| crystal | theory | result |
|---|---|---|
| I41/amd YVO4 (100)/C2/m Al2Ge2O7 (110) heterojunction | ML-r2SCAN+rVV10 with HSE06 band edges | conduction band discontinuity ΔEc (positive if higher in YVO4) -1.43 eV |
| P63mc AlN (11-20)/Fd-3m Ge (111) heterojunction | ML-r2SCAN+rVV10 with HSE06 band edges | conduction band discontinuity ΔEc (positive if higher in AlN) 1.94 eV |
| P-3m1 BaMg2Bi2 (0001)/Fd-3m Si (111) heterojunction, fit 4 | ML-r2SCAN+rVV10 with HSE06 band edges | conduction band discontinuity ΔEc (positive if higher in BaMg2Bi2) -0.09 eV |
| Pnnm RuAs2 (010)/Fm-3m SrO (100) heterojunction | ML-r2SCAN+rVV10 with HSE06 band edges | conduction band discontinuity ΔEc (positive if higher in RuAs2) -3.76 eV |